Values estimated by a neural network for possibly hypothetical materials (not first-principles results):

ML-r²SCAN with HSE06 band edges gives MgIn on InAlAs2(001) (remark: this method failed a lab check) an electron barrier of 0.4 eV.
ML-r²SCAN+D3 predicts that a-GeSiAsTe (atomic ratio Ge:Si:As:Te = 6:20:38:36) (remark: a learned potential made the glass) has an estimated gap without tail states of 1.3 eV.
ML-r²SCAN+rVV10 with HSE06 band edges gives vanadium incorporated on the In sublattice in orthorhombic SrIn2S4 (Fddd) (remark: further charges may be stable) a transition level above valence band (0/-1) of 2.9 eV.
ML-DFT-r2SCAN predicts that tetragonal AgCrZrSe4 (110) (P4_122) has an ionization energy of 5.5 eV.
ML-r²SCAN and r²SCAN+rVV10 gives BiAsTeSe2 (P-3) a static dielectric constant of 41.
ML-r²SCAN+rVV10 with HSE06 band edges predicts that HfZrO4 (001) (P-1) [baddeleyite (001)] deposited on CuGaS2 (110) (I-42d) has a valence offset (film less substrate) of -2.6 eV.
ML-r²SCAN+rVV10 predicts that a-Hf–Pb–Ti–O (25.9 at.% Hf, 9.5 at.% Pb, 1.1 at.% Ti and 63.5 at.% O) (remark: a learned potential made the glass) has a Young's modulus of 95 GPa.
ML-DFT-r2SCAN predicts that the (110) surface of ScHf3Ga12 (P4mm) has a surface energy of 1.2 J/m2.